Provenance: each value below was estimated by a machine-learned model emulating the named method, and none was calculated or measured. Some random noise has been added.

For the neutral-pair binding energy of a pair of adjacent defects in 4H-SiC comprising the H interstitial and substitutional Y on the Si site, estimated HSE06 yields about 3.23 eV.
In the case of interstitial H placed at the RhSi-on-Ge(001) interface (remark: an idealized interface), the segregation energy (best interface site versus semiconductor bulk, negative values favour pile-up) from estimated r2SCAN is about -1.33 eV.
The interfacial work of separation (both surfaces relaxed, impurity retained by the one that binds it more strongly) for Tl(0001) deposited over an amount of Si equivalent to 0.88 ML on aluminium diboride-type MgB2(10-11) (remark: this method has passed no lab check, and failed one on pairs that react), according to estimated r2SCAN+rVV10, is 1.0 J/m².
Applied to a single Y atom replacing Si as a nearest neighbour of P occupying one Si site in SiGe, estimated HSE06 gives the neutral binding energy (referenced to the two isolated neutral defects, positive if pairing is favoured) as 1.49 eV.
Property: relaxed separation work; system: Ni(111)/polar orthorhombic hafnia-type ZrO2(100) with Ti at a dose of 6.5e14 cm^-2 between film and substrate (remark: this method failed a lab check: a work of adhesion's change between two substrates); estimated r2SCAN+rVV10 value: 2.8 J/m².
Method: estimated HSE06; property: neutral binding energy (referenced to the two isolated neutral defects, positive if pairing is favoured); structure: the nearest-neighbour configuration of an interstitial Ta atom and substitutional Sn on the Mo site in bulk 2H-MoS2; value: 1.5 eV.
Next is Sb occupying one Si site sitting between the Pd2Ge (Fe2P type) film and the SiGe(001) surface (remark: an idealized interface), where estimated r2SCAN puts the interface segregation energy at about -0.8 eV.
Property: neutral binding energy (referenced to the two isolated neutral defects, positive if pairing is favoured); system: the 1NN complex of the Se-on-Ge substitution with one Ti atom in an interstitial position in Ge (Fd-3m); estimated HSE06 value: 1.8 eV.
Applied to cuprite Cu2O containing a vacant Cu site and the Cu vacancy as nearest neighbours, estimated HSE06 gives the neutral-pair binding energy as 1.00 eV.
Estimated r2SCAN predicts the interface segregation energy (lowest-energy interface site minus semiconductor bulk site) for a single N interstitial where Pd2Ge meets Si(111) (remark: an idealized interface) to be -1.1 eV.
